Machine-learning estimates

When Be on Se's site in Sb4Se3S3 in Pmc21 is calculated with an ML model of the study of a defect (r2SCAN+rVV10, against HSE06's band edges) (remark: further charges may be stable), the energy of formation of the defect with the Fermi energy at the gap centre, in the growth limit that favours it is 1.56 eV.
We ran ML-r2SCAN with HSE06 band edges on nitrogen on the oxygen site in As2O5 in C2/m (optimal growth conditions for forming the defect) (remark: further charges may be stable) and found that its formation energy with the Fermi level at midgap is 3.72 eV.